| Compound | Case | Theory | Solution energy relative to the elemental solute [eV] |
|---|---|---|---|
| face-centered cubic Al | dilute-limit Co incorporation | ML-DFT-r2SCAN | -0.71 |